ML-r2SCAN+rVV10 with HSE06 band edges predicts that F-43m SiC(111)B on Pm-3m BaSnO3(110), fit 2 has a valence-band offset (SiC minus BaSnO<sub>3</sub>) of 1.9 eV.

ML-DFT (r2SCAN) predicts that cubic Ag1 Au1 In1 Mg1 in F-43m has a predicted bandgap energy of 0.0 eV.

ML-DFT (r2SCAN) predicts that monoclinic H1 Mo2 O8 Rb3 in Cc has a hole effective mass of 23 mₑ.

ML-r2SCAN+rVV10 with HSE06 band edges predicts that Pb(111) deposited on YTaO<sub>4</sub>(010) has a φ<sub>Bn</sub> of 1.0 eV.

ML-r2SCAN+rVV10 predicts that orthorhombic Ba1 Gd2 Te4 in Pnma has a hole effective mass of 0.6 mₑ.

ML-r2SCAN+rVV10 gives Tl(0001) deposited on Mo-ended Mo<sub>2</sub>B(001) (remark: this method failed a lab check) a work of interfacial separation per unit area of 2.3 J m-2.

ML-DFT (r2SCAN) predicts that La3Ga5GeO14 in P3 has an incompressibility of 118 GPa.

ML-r2SCAN+rVV10 predicts that B<sub>19</sub>C<sub>70</sub>N<sub>11</sub> glass (at.%, ρ = 2.857 g/cm³) (remark: a learned potential made the glass) has an energy of formation from the elements of 0.3 eV/atom.

ML-DFT (r2SCAN) predicts that Ca2Si2C3 in I-4m2 has a static dielectric constant ε<sub>0</sub> of 20.

ML-hybrid DFT (HSE06) gives Ba2LuIrS6 in Fm-3m a predicted bandgap energy of 0.0 eV.

ML-DFT (r2SCAN) gives orthorhombic Ag2 Hf6 In3 Mo4 Nb3(110) surface in Pnc2 a work function φ of 4.1 eV.

ML-hybrid DFT (HSE06) gives trigonal Cl6 Mg2 Pb1 in P-31m a predicted bandgap energy of 5.1 eV.

ML-r2SCAN and r2SCAN+rVV10 predicts that monoclinic P2 S6 Si2 in Pc has an electronic dielectric constant of 5.1.

ML-r2SCAN+rVV10 predicts that orthorhombic La4 P5 Sr1 in Immm has a shear elastic modulus of 32 GPa.

ML-DFT (r2SCAN) predicts that Fe5Pd7Se8 in Pm has a predicted bandgap energy of 0.0 eV.

ML-DFT (r2SCAN) gives monoclinic Sc1 Te3 Y1 in P2<sub>1</sub>/m (temperature: 300) an isotope-pure κ<sub>ph</sub> at T = 300 K, averaged over directions (BTE, r2SCAN) of 2.5 W m⁻¹ K⁻¹.